amorphous indium tin gallium zinc oxide (Sn/(In+Sn+Ga+Zn) = 0.35, Ga/(In+Sn+Ga+Zn) = 0.13, Zn/(In+Sn+Ga+Zn) = 0.1) by ML-r2SCAN+rVV10 (remark: a learned potential made the glass) => Young's modulus (Y) 115 GPa
amorphous Co-Zr-Al (15 at.% Zr and 12 at.% Al, balance Co) by ML-r²SCAN (remark: a learned potential made the glass; the modulus is about 15% above a fully relaxed glass's) => Young's modulus (Y) 138 GPa
amorphous silicon aluminum zinc oxide (Al/(Si+Al+Zn) = 0.19, Zn/(Si+Al+Zn) = 0.17) by ML-r2SCAN+rVV10 (remark: a learned potential made the glass) => Young's modulus (Y) 72 GPa
amorphous Bi-O (8 at.% O, balance Bi, mass density 2.423 g cm⁻³) by ML-r2SCAN+rVV10 (remark: a learned potential made the glass) => Young's modulus (Y) 39.4 GPa
amorphous aluminum titanium niobium oxide (Ti/(Al+Ti+Nb) = 0.28, Nb/(Al+Ti+Nb) = 0.13) by ML-r2SCAN+rVV10 (remark: a learned potential made the glass) => Young's modulus (Y) 139 GPa
amorphous W-Sb-H (17 at.% Sb and 7 at.% H, balance W, mass density 2.680 g cm⁻³) by ML-r2SCAN+rVV10 (remark: a learned potential made the glass) => Young's modulus (Y) 220 GPa
amorphous silicon aluminum phosphorus oxide (Al/(Si+Al+P) = 0.4, P/(Si+Al+P) = 0.13) by ML-r2SCAN+rVV10 (remark: a learned potential made the glass) => Young's modulus (Y) 77 GPa
amorphous Fe-Co-Hf (25 at.% Co and 18 at.% Hf, balance Fe) by ML-r²SCAN (remark: a learned potential made the glass; the modulus is about 15% above a fully relaxed glass's) => Young's modulus (Y) 140 GPa
amorphous Ga92Ni8 oxide by ML-r2SCAN+rVV10 (remark: a learned potential made the glass) => Young's modulus (Y) 117 GPa
amorphous Se-Te-Nb (24 at.% Te and 13 at.% Nb, balance Se) by ML-r2SCAN+rVV10 (remark: a learned potential made the glass) => Young's modulus (Y) 18.6 GPa
amorphous Si-Ni-H-N (21 at.% Ni, 7 at.% H and 5 at.% N, balance Si, mass density 2.433 g cm⁻³) by ML-r2SCAN+rVV10 (remark: a learned potential made the glass) => Young's modulus (Y) 124 GPa
amorphous Ta49Hf48O3 at 2.909 g/cm³ by ML-r2SCAN+rVV10 (remark: a learned potential made the glass) => Young's modulus (Y) 146 GPa